According to ML-r2SCAN, cubic RuAl2Cr (space group Fm-3m, no. 225) has a real part ε1 of the complex permittivity for 633 nm light of 4.3.